ML-r²SCAN+rVV10 shifted to the HSE06 gap gives NaGdTe2 [R-3m, #166] a refractive index for 589 nm light polarised normal to the c axis of 3.13.
ML-r2SCAN predicts that CaNi2Ir3 [P6/mmm, #191] has a λ at the reflectance dip of 591 nm.